Estimates for ideal, clean interfaces

Formula; Functional; Work of separation [J/m²]
V(100) (Im-3m)/PdCoO2(0001) (R-3m) stack; ML-r²SCAN+rVV10; 5.5